Machine-learning estimates, not calculations

cubic scandium nitride (100) on a cubic carbon(111) substrate | surrogate r²SCAN+rVV10 | W_sep 2.32 J/m²
tetragonal tin(100) on a monoclinic lanthanum tantalate (100) substrate | surrogate r²SCAN+rVV10 (remark: this method failed a lab check: work of separation) | W_sep 0.5 J/m²
cubic trivanadium silicide (111) on a cubic Co2FeAl(111) substrate | surrogate r²SCAN+rVV10 | W_sep 5.43 J/m²
andalusite-type Al2SiO5(001) covered by molybdenum(110) | surrogate r²SCAN+rVV10 (remark: this method failed a lab check: a work of adhesion's change between two substrates) | W_sep 1.47 J/m²